# Properties predicted by machine learning for real and hypothetical materials (not first-principles results)

Calculations on Li2Y5InPdO11 (No. 164) with ML-r²SCAN (remark: without LO-TO splitting) yield an ω_max(Γ) of 655 cm-1. Calculations on the (001) surface of Eu3AlP3 (No. 64) (from the bulk band edges) with ML-r²SCAN+rVV10 yield an IP of 2.78 eV. Calculations on Ir(111) on B-ended W2B(001) (CuAl2 structure) with ML-r²SCAN+rVV10 (remark: this method failed a lab check) yield a separation work of 4.94 J m⁻². With ML-r²SCAN, we obtain for Zn in Ir at 600 K a free energy of solute segregation to grain boundaries of -0.31 eV.